Surrogate-model predictions

- zinc-blende ZnSe, Sb_int in charge state +1: surrogate HSE06 kinetic barrier to long-range diffusion 0.63 eV
- wurtzite BeO, P on Be's site next to interstitial H: ML-predicted HSE06 energy gain upon P_Be(+1) + H_i(+1) → P_Be–H_i(+2) 0.18 eV